Rough figures, taken from calculations and perturbed at random.

[approximate r2SCAN+rVV10 with HSE06 band edges] The E_v(In₂Se₃-oct) - E_v(BiI₃) for the 2D heterostructure BiI₃/In2Se3-oct (remark: this method failed a lab check: barrier for holes) is -0.28 eV.
The value we adopt for the approximate r2SCAN+rVV10 with HSE06 band edges E_v(antimonene) - E_v(Bi₂Te₂Se) of the 2D heterostructure Bi₂Te₂Se/antimonene (remark: unreliable, as it has next to no gap; this method failed a lab check: barrier for holes) is 0.6 eV.
The short answer is that the approximate r2SCAN+rVV10 with HSE06 band edges E_v(GeS) - E_v(LaOBr) for the 2D heterostructure LaOBr/GeS (remark: this method failed a lab check: barrier for holes) is 2.4 eV.
Within the approximate r2SCAN+rVV10 with HSE06 band edges approximation, the E_v(ZrSSe) - E_v(Mo₀.₇₅W₀.₂₅Se₂) for the 2D heterostructure MoₓW₁₋ₓSe₂ (x = 0.75)/ZrSSe (remark: this method failed a lab check: barrier for holes) takes the value about -1.2 eV.
Turning to the 2D heterostructure MoₓW₁₋ₓS₂ (x = 0.25)/In2Se3-oct (remark: this method failed a lab check: barrier for holes), the approximate r2SCAN+rVV10 with HSE06 band edges E_v(In₂Se₃-oct) - E_v(Mo₀.₂₅W₀.₇₅S₂) amounts to -0.9 eV.
At the approximate r2SCAN+rVV10 with HSE06 band edges level, the E_v(ZrNI) - E_v(WSe₂) for the 2D heterostructure WSe₂/ZrNI (remark: this method failed a lab check: barrier for holes) is about -0.5 eV.
Applied to PtTeS on MoTe2 (remark: unreliable, as it has next to no gap; this method failed a lab check: barrier for holes), approximate r2SCAN+rVV10 with HSE06 band edges gives the E_v(MoTe₂) - E_v(PtTeS) as 1.49 eV.
[approximate r2SCAN+rVV10 with HSE06 band edges] The E_v(GaS) - E_v(MoS₂) for the 2D heterostructure MoS₂/GaS (remark: this method failed a lab check: barrier for holes) is 0.0 eV.
The approximate r2SCAN+rVV10 with HSE06 band edges value of the E_v(MoS₂) - E_v(Mo₀.₅W₀.₅Te₂) for the 2D heterostructure MoₓW₁₋ₓTe₂ (x = 0.5)/MoS₂ (remark: this method failed a lab check: barrier for holes) is about -1.1 eV.
Approximate r2SCAN+rVV10 with HSE06 band edges | the 2D heterostructure MoSeTe/WSSe (remark: this method failed a lab check: barrier for holes) | E_v(WSSe) - E_v(MoSeTe) | 0.21 eV
Approximate r2SCAN+rVV10 with HSE06 band edges E_v(ZrSe₂) - E_v(MoTeS) for the 2D heterostructure MoTeS/ZrSe₂ (remark: this method failed a lab check: barrier for holes): 0.44 eV.
The E_v(ZrS₂) - E_v(WTeS) that approximate r2SCAN+rVV10 with HSE06 band edges assigns to WTeS on ZrS2 (remark: this method failed a lab check: barrier for holes) is -0.89 eV.
Approximate r2SCAN+rVV10 with HSE06 band edges puts the E_v(BiI₃) - E_v(phosphorene) for the 2D heterostructure phosphorene/BiI₃ (remark: this method failed a lab check: barrier for holes) at about -0.94 eV.
In the case of the 2D heterostructure ZrNCl/MoₓW₁₋ₓTe₂ (x = 0.25) (remark: unreliable, as it has next to no gap; this method failed a lab check: barrier for holes), the E_v(Mo₀.₂₅W₀.₇₅Te₂) - E_v(ZrNCl) from approximate r2SCAN+rVV10 with HSE06 band edges is 2.31 eV.
With exchange and correlation described by approximate r2SCAN+rVV10 with HSE06 band edges, the E_v(GaSe) - E_v(PdS₂) for the 2D heterostructure PdS₂/GaSe (remark: this method failed a lab check: barrier for holes) is -0.1 eV.
The approximate r2SCAN+rVV10 with HSE06 band edges result for the E_v(MoSSe) - E_v(HfS₂) of HfS2 on MoSSe (remark: this method failed a lab check: barrier for holes) is 1.1 eV.
Property: E_v(MoSi₂N₄) - E_v(BiOI); system: the 2D heterostructure BiOI/MoSi₂N₄ (remark: this method failed a lab check: barrier for holes); approximate r2SCAN+rVV10 with HSE06 band edges value: 0.8 eV.
As for the 2D heterostructure MoSi₂N₄/BiI₃ (remark: this method failed a lab check: barrier for holes), the E_v(BiI₃) - E_v(MoSi₂N₄) with approximate r2SCAN+rVV10 with HSE06 band edges comes out at about -0.9 eV.
